Estimates for ideal, clean interfaces

| Compound | Theory | Remark | Interfacial work of separation [J/m²] |
|---|---|---|---|
| Sb(01-15) grown on KLaO2(0001) | surrogate r²SCAN+rVV10 | this method failed a lab check: work of separation | 0.3 |
| Pm-3m HfRu(111) on Cmcm LaRh(001) | surrogate r²SCAN+rVV10 | - | 3.26 |
| Ho2O2Se(01-11) grown on GeSb2Te4(0001) | surrogate r²SCAN+rVV10 | - | 0.28 |
| SrBi2Ta2O9(110) grown on CuAlSe2(101) | surrogate r²SCAN+rVV10 | - | 1.26 |